Estimated by a model fitted to DFT

Calculations on Cd-vacancy-assisted migration of Cd-site Ti in zinc blende CdTe (net charge 0) with surrogate HSE06 yield a migration barrier of 1.43 eV.